Machine-learning estimates, not calculations

* rutile GeO2 [P4_2/mnm], titanium incorporated on the germanium sublattice next to silicon incorporated on the oxygen sublattice: estimated hybrid DFT (HSE06) E_bind (positive means attraction) for Si_O[+6] + Ti_Ge[0] -> (Si_O-Ti_Ge)[+6] 0.6 eV
* wurtzite BeO [P63mc], Nb on Be's site next to Si on Be's site: ML-estimated hybrid DFT (HSE06) E_bind (positive means attraction) for Nb_Be[-1] + Si_Be[-2] -> (Nb_Be-Si_Be)[-3] 1.51 eV
* wurtzite GaN [P63mc], C on Ga's site next to interstitial Ga: ML-hybrid DFT (HSE06) E_bind (positive means attraction) for C_Ga[+1] + Ga_i[+1] + 2 e⁻ -> (C_Ga-Ga_i)[0] 4.29 eV
* 4H-SiC [P6_3mc], lithium interstitial next to boron incorporated on the silicon sublattice: estimated hybrid DFT (HSE06) E_bind (positive means attraction) for Fermi level in the middle of the gap 1.28 eV
* Si, manganese interstitial next to a substitutional tellurium impurity: surrogate hybrid DFT (HSE06) E_bind (positive means attraction) for Fermi level at the conduction band minimum 0.8 eV
* GaAs, strontium incorporated on the gallium sublattice next to silicon incorporated on the arsenic sublattice: estimated hybrid DFT (HSE06) E_bind (positive means attraction) for neutral pair from neutral constituents 0.67 eV
* zincblende SiGe, oxygen incorporated on the silicon sublattice next to boron incorporated on the germanium sublattice, an ordered alloy: ML-estimated hybrid DFT (HSE06) E_bind (positive means attraction) for B_Ge[-1] + O_Si[+2] -> (B_Ge-O_Si)[+1] 0.87 eV
* rhombohedral AlLaO3, tungsten incorporated on the lanthanum sublattice next to magnesium incorporated on the lanthanum sublattice: estimated hybrid DFT (HSE06) E_bind (positive means attraction) for Mg_La[-1] + W_La[0] -> (Mg_La-W_La)[-1] 0.19 eV